ML estimates for real and hypothetical materials:

a-NbInOx (Nb:In = 66:34) was studied in ML-r2SCAN meta-GGA (remark: a learned potential made the glass), where its zero-frequency dielectric constant equals 20.4.
a-CaSiTiAlOx (Ca:Si:Ti:Al = 39:36:16:9) was studied in ML-r2SCAN meta-GGA (remark: a learned potential made the glass), where its zero-frequency dielectric constant equals 10.2.